Surrogate-model predictions

Compound	Method	Remark	Ideal work of separation (W$_{sep}$) [J/m^2]
Cmc2$_{1}$ MoP$_{2}$(010) deposited on P6$_{3}$/mmc Co(0001)	ML-estimated r2SCAN+rVV10	-	2.75
Im-3m Ta(100) on P42/mnm GeO2(100)	ML-estimated r2SCAN+rVV10	this method failed a lab check: work of separation	3.81
Fm$\bar{3}$m Co$_{2}$MnSi(110) deposited on Pm$\bar{3}$m NbIr$_{3}$(100)	ML-estimated r2SCAN+rVV10	-	5.19
Cmc2$_{1}$ BaZnF$_{4}$(010) deposited on Pnma ScAlO$_{3}$(100)	ML-estimated r2SCAN+rVV10	-	1.02